compound, space group, theory, result
Ta6Ti6NiAgAu2, P4/m, ML-r2SCAN meta-GGA, DOS at EF 0.78 per eV per atom
RaCaSb2O6, R3, ML-r2SCAN meta-GGA, cohesive energy of the solid 4.71 eV/atom
TaNiRhGa, "I-4m2, #119", ML-r2SCAN meta-GGA, saturation magnetization 0.188 T
YSc3Si3Ni6, "R3, #146", ML-r2SCAN meta-GGA, ρλ along the most favorable axis 24.7 ×10⁻¹⁶ Ω m²